Estimates, from a fitted model

# ML-estimated linear thermal expansion coefficient [×10⁻⁶ K⁻¹]; ML-estimated volume per atom [Å³ per atom]; ML-estimated T_m [K]
barium oxide Ba₃O₄ | 16.0 19.5 1590
CaSnS3 | 14.2 22 1198
V0.01Hf0.99O2 | 6.1 11.4 2951
KAl₅Ge₃O₁₅ | 6.2 12.0 1726
EuGe6 | 13.8 21 853
BaDy₂ intermetallic | 14.4 40 1174
strontium zinc antimonide Sr₀.₁₅Zn₀.₈₅Sb | 14.5 26 969
Na₂ZnGeSO₆ | 15.6 13.0 1104
SrFe₂HPO₇ | 8.9 11.6 1311
yttrium fluoride Y₂F₃ | 15.3 16.7 1506
iron cobalt oxide FeCoO₃ | 9.1 9.5 1670
Ir0.8Pt0.2 | 6.7 14.3 2373
Cd₁.₅₄Cu₀.₄₆ intermetallic | 25.3 18.8 690
Bi2Gd8O15 | 10.7 15.3 2099
Al₂InLiO₇Si | 6.7 11.0 1810
magnesium iron fluoride Mg₂FeF₆ (Fm3̄m) | 11.7 11.3 1377
MgSn₄ intermetallic | 20.5 26 587
Ge₃P₄ | 8.8 21 1049
Ca₂Ge₂MoP₂Rh₂ | 11.3 17.3 1579
NaGd2Ag3Te5 | 16.8 29 1233
Ge0.9Ir0.1 (Fd-3m) | 12.9 18.7 889
Ti₀.₉Nb₀.₁ intermetallic | 9.9 17.6 1663
La0.25Sr0.75 | 20.4 50 1008
cesium copper fluoride Cs₃CuF₅ | 24.6 22 911
PNO₄ | 28.4 13.5 467
Ir₀.₆₅Re₀.₃₅ intermetallic (P6₃/mmc) | 5.6 14.2 2922
FeS8V4 | 13.0 16.7 1421
strontium carbide Sr₂C | 14.4 30 1371
FeHf intermetallic | 7.1 15.7 2116
HgBr0.4Cl0.6 | 61.5 28 510
SbPd2 | 15.3 16.9 1223
Ir₀.₄₆Re₀.₅₄ intermetallic | 5.7 14.2 2968